Estimated by a model fitted to DFT

[ML-predicted r2SCAN+rVV10] Fm-3m Pt(100) on R-3m PdCoO2(01-12): ideal work of separation = 2.43 J/m2
[ML-predicted r2SCAN+rVV10] hexagonal Pt2Si3(0001) covered by TiSi2(021) [Cmcm]: ideal work of separation = 2.63 J/m2
[ML-predicted r2SCAN+rVV10] P-43m Cu3TaTe4(100) on F-43m AlAs(110): ideal work of separation = 0.47 J/m2
[ML-predicted r2SCAN+rVV10] orthorhombic Na2S5(110) covered by tetragonal AlInAs2(112) [zincblende (110)]: ideal work of separation = 0.48 J/m2
[ML-predicted r2SCAN+rVV10] β-TeO3(0001) covered by SiO2(101) [P41212]: ideal work of separation = 2.8 J/m2
[ML-predicted r2SCAN+rVV10] SiC(111)B [F-43m] covered by hexagonal ZrNi3(0001) (remark: this method failed a lab check: work of separation): ideal work of separation = 4.57 J/m2
[ML-predicted r2SCAN+rVV10] orthorhombic Ag2BaSnS4(001) covered by cubic Sc4C3(100): ideal work of separation = 2.36 J/m2
[ML-predicted r2SCAN+rVV10] fcc Pd(111) covered by cubic PtAl(110): ideal work of separation = 3.79 J/m2
[ML-predicted r2SCAN+rVV10] orthorhombic ScAlN2(010) [wurtzite (10-10)] covered by orthorhombic MgB7(010): ideal work of separation = 2.46 J/m2
[ML-predicted r2SCAN+rVV10] rhombohedral PdCoO2(0001) covered by cubic ScAl3(100): ideal work of separation = 5.54 J/m2
[ML-predicted r2SCAN+rVV10] TaN(10-11) [P-6m2] covered by trigonal Sb2Te(0001): ideal work of separation = 2.52 J/m2
[ML-predicted r2SCAN+rVV10] tetragonal K2HgO2(001) covered by tetragonal Ti5Se4(110) (remark: this method failed a lab check: work of separation): ideal work of separation = 0.29 J/m2
[ML-predicted r2SCAN+rVV10] rhombohedral RbSmSe2(10-11) covered by rhombohedral RbTbSe2(10-11): ideal work of separation = 0.7 J/m2
[ML-predicted r2SCAN+rVV10] spinel Ag2MoO4(110) covered by cubic RuSi(110): ideal work of separation = 2.07 J/m2
[ML-predicted r2SCAN+rVV10] CuZn(110)/MgCO3(10−14) (calcite type) interface (remark: this method failed a lab check: a work of adhesion's change between two substrates): ideal work of separation = 0.46 J/m2
[ML-predicted r2SCAN+rVV10] β-PbF2(110) covered by tetragonal ZnSnP2(110): ideal work of separation = 0.89 J/m2
[ML-predicted r2SCAN+rVV10] zinc-blende ZnTe(110) covered by cubic NbN(100) (remark: this method failed a lab check: work of separation): ideal work of separation = 0.72 J/m2
[ML-predicted r2SCAN+rVV10] tetragonal WO3(001) covered by hexagonal Nb2AlC(0001) (remark: this method failed a lab check: work of separation): ideal work of separation = 2.87 J/m2
[ML-predicted r2SCAN+rVV10] rhombohedral BaSnF6(01-12) covered by cubic Mo3Si(100) (remark: this method failed a lab check: work of separation): ideal work of separation = 0.74 J/m2
[ML-predicted r2SCAN+rVV10] cubic CsPbBr3(100) covered by cubic LaRu2(100) (remark: this method failed a lab check: work of separation): ideal work of separation = 1.31 J/m2
[ML-predicted r2SCAN+rVV10] P6/mmm YCo5(10-10) on P6/mmm TaB2(10-12): ideal work of separation = 4.64 J/m2
[ML-predicted r2SCAN+rVV10] cubic RuSi(100) covered by tetragonal Hf2Si(001) (remark: this method failed a lab check: work of separation): ideal work of separation = 5 J/m2
[ML-predicted r2SCAN+rVV10] cubic GaSb(100) covered by B27-TiB(001) (remark: this method failed a lab check: work of separation): ideal work of separation = 2.8 J/m2
[ML-predicted r2SCAN+rVV10] tetragonal CsAuCl3(112) covered by tetragonal InGaAs2(100) [zincblende (110)]: ideal work of separation = 0.8 J/m2